RbBa5Sb2OsO13 (space group P6_3mc, no. 186) / ML-r2SCAN shifted to the HSE06 gap / photon energy hν at the 1 per micron onset of direct absorption: 2.81 eV
lithium lutetium tungsten oxide LiLuW2O8 (space group P2/c, no. 13) / ML-r2SCAN shifted to the HSE06 gap / photon energy hν at the 1 per micron onset of direct absorption: 5.19 eV
NaAg2AsS4 (space group I-42m) / ML-r2SCAN shifted to the HSE06 gap / photon energy hν at the 1 per micron onset of direct absorption: 2.22 eV
Mg3O2(PO4) (space group Cmc2_1, no. 36) / ML-r2SCAN shifted to the HSE06 gap / photon energy hν at the 1 per micron onset of direct absorption: 2.78 eV
rubidium lead zinc oxide Rb2PbZnO4 (space group Pmmn, no. 59) / ML-r2SCAN shifted to the HSE06 gap / photon energy hν at the 1 per micron onset of direct absorption: 2.33 eV
lead manganese iodide Pb2MnI6 (space group Pmmn, no. 59) / ML-r2SCAN+U+rVV10 shifted to the HSE06 gap / photon energy hν at the 1 per micron onset of direct absorption: 3.34 eV
AgFe2RuF8 (space group P2/m) / ML-r2SCAN shifted to the HSE06 gap / photon energy hν at the 1 per micron onset of direct absorption: 1.70 eV
Sr2Co4NiSO14 (space group Fdd2, no. 43) / ML-r2SCAN+U shifted to the HSE06 gap / photon energy hν at the 1 per micron onset of direct absorption: 2.37 eV
K2NaAsSe4 (space group I-42m, no. 121) / ML-r2SCAN+rVV10 shifted to the HSE06 gap / photon energy hν at the 1 per micron onset of direct absorption: 2.68 eV
Rb4BaHfU3ZnO15 (space group P-1, no. 2) / ML-r2SCAN shifted to the HSE06 gap+SOC / photon energy hν at the 1 per micron onset of direct absorption: 3.64 eV
Ge3Te2I2 (space group R-3m, no. 166) / ML-r2SCAN+rVV10 shifted to the HSE06 gap / photon energy hν at the 1 per micron onset of direct absorption: 1.35 eV
Cd7As4Se13 (space group C2/m, no. 12) / ML-r2SCAN shifted to the HSE06 gap+SOC / photon energy hν at the 1 per micron onset of direct absorption: 1.56 eV
strontium calcium sulfide Sr2CaS3 (space group Immm, no. 71) / ML-r2SCAN+rVV10 shifted to the HSE06 gap / photon energy hν at the 1 per micron onset of direct absorption: 3.99 eV
Ca2TiCo3O8 (space group Cm) / ML-r2SCAN shifted to the HSE06 gap / photon energy hν at the 1 per micron onset of direct absorption: 2.41 eV
lead bismuth selenide Pb7Bi4Se13 (space group C2/m, no. 12) / ML-r2SCAN+rVV10 shifted to the HSE06 gap / photon energy hν at the 1 per micron onset of direct absorption: 1.20 eV
BaSc2CuO5 (space group Pnma) / ML-r2SCAN shifted to the HSE06 gap / photon energy hν at the 1 per micron onset of direct absorption: 3.72 eV